{"formula": "PbTe(100)/KZnF₃(100) interface", "xc": "ML-r2SCAN+rVV10", "remark": "this method failed a lab check", "work of separation [J/m²]": 0.52}